Estimates for ideal, clean interfaces

surrogate r²SCAN+rVV10 gives the Y5Ge3(10-10) (P63/mcm)/HgCdO2(100) (C2/m) interface (remark: this method failed a lab check: work of separation) a work of interfacial separation of 4.01 J m-2. surrogate r²SCAN+rVV10 predicts that the Cr(100) (Im-3m)/KLaO2(10-14) (R-3m) interface (remark: this method failed a lab check: work of separation) has a work of interfacial separation of 0.71 J m-2. surrogate r²SCAN+rVV10 gives the MgTe2O5(001) (Pbcn)/Ca2Nb2O7(110) (Fd-3m) interface a work of interfacial separation of 0.52 J m-2. surrogate r²SCAN+rVV10 gives P63mc AlN(11-20) on Pnma Sr2Ge(001) a work of interfacial separation of 1.01 J m-2. surrogate r²SCAN+rVV10 gives R-3m CuCrO2(1-102) on F-43m AlSb(110) a work of interfacial separation of 1.18 J m-2. surrogate r²SCAN+rVV10 predicts that I4/mmm Pr2O2Te(103) on R-3m KYS2(10-14) has a work of interfacial separation of 0.97 J m-2. surrogate r²SCAN+rVV10 predicts that the TaN(11-20) (P-6m2)/Si2N2O(010) (Cmc21) interface (remark: this method failed a lab check: work of separation) has a work of interfacial separation of 4.06 J m-2. surrogate r²SCAN+rVV10 gives Cd(0001) deposited on C54-type TiSi2(001) (remark: this method has passed no lab check, and failed one on pairs that react) a work of separation (WoS) of 1.57 J m-2. surrogate r²SCAN+rVV10 predicts that the ZrSiO4(100) (I41/amd)/LuNiSb(110) (F-43m) interface has a work of interfacial separation of 1.8 J m-2. surrogate r²SCAN+rVV10 gives the ZrTe3(10-1) (P21/m)/SrCN2(01-12) (R-3m) interface (remark: this method failed a lab check: work of separation) a work of interfacial separation of 0.5 J m-2. surrogate r²SCAN+rVV10 predicts that the Li2S(110) (Fm-3m)/BiScO3(010) (Cc) interface has a work of interfacial separation of 1.1 J m-2. surrogate r²SCAN+rVV10 gives Fm-3m ThSe(100) on Fm-3m NaF(100) (remark: this method failed a lab check: work of separation) a work of interfacial separation of 0.29 J m-2. surrogate r²SCAN+rVV10 predicts that the NbB2(0001) (P6/mmm)/TiIr3(100) (Pm-3m) interface has a work of interfacial separation of 6.79 J m-2. surrogate r²SCAN+rVV10 predicts that the Ti2AlC(0001) (P63/mmc)/CuBSe2(110) (I-42d) interface (remark: this method failed a lab check: work of separation) has a work of interfacial separation of 2.94 J m-2. surrogate r²SCAN+rVV10 predicts that the Hf3Si2(111) (P4/mbm)/NiSi(111) (Pnma) interface has a work of interfacial separation of 3.72 J m-2. surrogate r²SCAN+rVV10 predicts that the TiTe2(0001) (P-3m1)/Ni(100) (Fm-3m) interface has a work of interfacial separation of 1.72 J m-2.